Estimates from a network trained on simulations for real and hypothetical materials (not calculations).

ML-r²SCAN+rVV10 run on monolayer MoTe2 on Pt(111) finished: unrelaxed work of separation W_sep = 1.41 J m⁻²
ML-r²SCAN+rVV10 run on single-layer SnO/Ti₃C₂Cl₂ interface finished: unrelaxed work of separation W_sep = 0.19 J m⁻²
ML-r²SCAN+rVV10 run on single-layer WSi₂N₄/Ag(100) interface finished: unrelaxed work of separation W_sep = 0.43 J m⁻²
ML-r²SCAN+rVV10 run on single-layer Bi₂Te₃/CoSi₂(110) interface finished: unrelaxed work of separation W_sep = 1.11 J m⁻²
ML-r²SCAN+rVV10 run on single-layer SnSe₂/Ca₂N interface finished: unrelaxed work of separation W_sep = 2.68 J m⁻²
ML-r²SCAN+rVV10 run on monolayer PdSe2 on Os(10-10) finished: unrelaxed work of separation W_sep = 4.60 J m⁻²
ML-r²SCAN+rVV10 run on monolayer PtTe2 on Pd(111) finished: unrelaxed work of separation W_sep = 1.93 J m⁻²
ML-r²SCAN+rVV10 run on single-layer ZrSe₂/Td-WTe₂ interface finished: unrelaxed work of separation W_sep = 0.27 J m⁻²
ML-r²SCAN+rVV10 run on monolayer Bi2Te3 on Os(0001) finished: unrelaxed work of separation W_sep = 1.92 J m⁻²
ML-r²SCAN+rVV10 run on single-layer Bi₂Te₃/As(01-12) interface finished: unrelaxed work of separation W_sep = 0.33 J m⁻²
ML-r²SCAN+rVV10 run on single-layer PbI₂/Ir(111) interface finished: unrelaxed work of separation W_sep = 0.45 J m⁻²
ML-r²SCAN+rVV10 run on single-layer SnO/Au(110) interface finished: unrelaxed work of separation W_sep = 1.25 J m⁻²
ML-r²SCAN+rVV10 run on single-layer Bi₂Se₃/Zn(10-10) interface finished: unrelaxed work of separation W_sep = 0.42 J m⁻²
ML-r²SCAN+rVV10 run on single-layer GaTe/TaSe₂ interface finished: unrelaxed work of separation W_sep = 0.26 J m⁻²
ML-r²SCAN+rVV10 run on single-layer BiOBr/Hf(10-10) interface finished: unrelaxed work of separation W_sep = 1.06 J m⁻²
ML-r²SCAN+rVV10 run on single-layer MoTe₂/Re(10-10) interface finished: unrelaxed work of separation W_sep = 1.61 J m⁻²
ML-r²SCAN+rVV10 run on single-layer PtS₂/Ru(10-11) interface finished: unrelaxed work of separation W_sep = 2.52 J m⁻²
ML-r²SCAN+rVV10 run on single-layer α-In₂Se₃ (tetrahedral In down)/VS₂ interface finished: unrelaxed work of separation W_sep = 0.25 J m⁻²
ML-r²SCAN+rVV10 run on single-layer MoSe₂/RuO₂(110) interface finished: unrelaxed work of separation W_sep = 0.42 J m⁻²
ML-r²SCAN+rVV10 run on monolayer MoSSe (Se side down) on PdTe2 finished: unrelaxed work of separation W_sep = 0.30 J m⁻²
ML-r²SCAN+rVV10 run on single-layer WS₂/NiSi₂(110) interface finished: unrelaxed work of separation W_sep = 0.36 J m⁻²
ML-r²SCAN+rVV10 run on single-layer MoSe₂/W(100) interface finished: unrelaxed work of separation W_sep = 2.07 J m⁻²
ML-r²SCAN+rVV10 run on single-layer phosphorene/Cd(0001) interface finished: unrelaxed work of separation W_sep = 0.54 J m⁻²
ML-r²SCAN+rVV10 run on single-layer GaS/Ta₂Se interface finished: unrelaxed work of separation W_sep = 0.28 J m⁻²